Machine-learning estimates for materials that may not exist (not first-principles results):

| Crystal | Symmetry | System | Functional | Remark | Result |
|---|---|---|---|---|---|
| Sr4Be21Zn3N16O4 | P-1 | - | ML-r2SCAN | - | effective mass of electrons 0.59 mₑ |
| Y11Ag4Ni9 | Cmmm | - | ML-r2SCAN | - | estimated energy gap 0.00 eV |
| AgPS4 | P-1 | Cl on S's site | ML-r2SCAN with HSE06 band edges | further charges may be stable | (0/1+) level relative to the valence band maximum 0.55 eV |
| Cd₂GeTe₄ | #82 | neutral V_Te, Te-rich | ML-r2SCAN | - | E_f 1.64 eV |
| Y₁₂Co₅Ge (yttrium cobalt germanide) | #71 | (001) slab | ML-PBEsol | - | surface energy σ 1.07 J m⁻² |
| Mg2CrNb3O11 | P-1 | - | ML-r2SCAN+U | - | effective mass of electrons 4.5 mₑ |
| SbO₂(OH) | #43 | - | ML-r2SCAN | - | ε(0) 8.6 |
| (101̄) LiSr₄SbTe₃ surface | #7 | - | ML-r2SCAN+rVV10 | - | surface energy σ 0.52 J m⁻² |
| amorphous Zr₀.₆₅La₀.₃₅O₁.₅₄N₀.₁₉ | - | - | ML-r2SCAN+rVV10 | a learned potential made the glass | formation energy relative to the pure elements -3.46 eV atom⁻¹ |
| FeTh₄S₃ (iron thorium sulfide) | #221 | - | ML-r2SCAN | - | enthalpy of formation -1.45 eV atom⁻¹ |
| YPt₃/CdZnTe₂(001) stack | - | - | ML-r2SCAN | - | interfacial energy σ 0.36 J m⁻² |
| (110) intermetallic SrPtIn₂Sn surface | #107 | - | ML-r2SCAN | - | surface energy σ 0.78 J m⁻² |
| intermetallic BaZn₂Ga₃ | #191 | - | ML-r2SCAN | - | modulus of rigidity (G) 25.7 GPa |
| VNi₂Ga/CdZnTe₂(110) stack | - | - | ML-r2SCAN with HSE06 band edges | this method failed a lab check | n-SBH 0.41 eV |
| iridium(110) [Fm3̄m]/barium molybdate (101) [I4₁/a] junction | - | - | ML-r2SCAN+rVV10 | this method failed a lab check | work of separation (WoS) 1.04 J m⁻² |
| Rb₄Al₈Tl₂Ge₄O₂₃ | #82 | - | ML-HSE06 | - | estimated energy gap 5.12 eV |